The following values are all machine-learning estimates of the named functional's results, rather than calculations or measurements. Some random noise has been added.

Density functional theory with ML-predicted r2SCAN puts the work of separation after relaxation for the Ir(111)/scheelite-type CaWO4(001) boundary decorated with 7.3 C atoms per square nanometre (remark: not checked against measurements) at about 0.2 J/m2.
When Al3Sc(111) bonded to TiSi2(001) (C49 structure) with B impurities at 3.5e14 cm⁻² in between (remark: not checked against measurements) is treated with ML-predicted r2SCAN, the relaxed adhesion energy (work per area to split the interface, minimized over which surface keeps the impurity) is 2.1 J/m2.
Within the ML-predicted r2SCAN approximation, the relaxed work of separation (cost per unit area of detaching the film, with the impurity on the more favourable face) for the Au(001)/MoO2(010) (tugarinovite structure) boundary decorated with S at a dose of 6.8e14 cm^-2 (remark: not checked against measurements) takes the value 0.0 J/m².
If you need the work of separation after relaxation for Re(0001) bonded to HfO2(101) (tetragonal zirconia structure) with a sheet density of 6.7e14 B atoms per cm² in between (remark: this method failed a lab check: a work of adhesion's change between two substrates), ML-predicted r2SCAN+rVV10 gives 1.4 J/m2.
Our ML-predicted r2SCAN+rVV10 estimate of the work of separation (relaxed, with the impurity staying on whichever surface gives the lower energy) for Pd(001)/corundum-type Al2O3(11-20) with O at 0.56 monolayer coverage between film and substrate (remark: this method failed a lab check: a work of adhesion's change between two substrates) is 2.0 J/m².
The ML-predicted r2SCAN+rVV10 data give the relaxed separation work (lower of the values for leaving the impurity on the film or on the substrate) for Au(111) on BaO-ended BaZrO3(001) (cubic perovskite structure) with 6.8e14 atoms/cm² of B between them (remark: this method failed a lab check: a work of adhesion's change between two substrates) as 2.2 J/m².
Going by ML-predicted r2SCAN+rVV10, the impurity-modified work of separation for Sb(0001) on MgTiO3(10-14) (ilmenite structure) with C impurities at 8.0e14 cm⁻² where the two meet (remark: this method failed a lab check: a work of adhesion's change between two substrates) should be 0.63 J/m².
ML-predicted r2SCAN puts the work of separation (relaxed separated slabs minus the joined interface, per unit area, with the impurity on its preferred side) for a film of Ba(110) on MgO(001) (rock salt structure) with N at a dose of 4.7e14 cm^-2 at the interface (remark: not checked against measurements) at about 0.0 J/m2.
The ML-predicted r2SCAN prediction for the film-substrate work of separation (including relaxation, with the impurity remaining on the surface where it is more stable) of an overlayer of Ag(111) on ruthenium diboride-type OsB2(210) with 6.3 atoms/nm² of H at the buried interface (remark: not checked against measurements) is 1.1 J/m2.
